MgMoO4(010)/Cu3NbSe4(110) heterointerface
functional: ML-r2SCAN+rVV10 with HSE06 band edges
valence band discontinuity ΔEv (positive if higher in MgMoO4): -3.10 eV

AgS2 (space group Pa-3, no. 205)
functional: ML-r2SCAN
free-carrier plasma frequency: 3.87 eV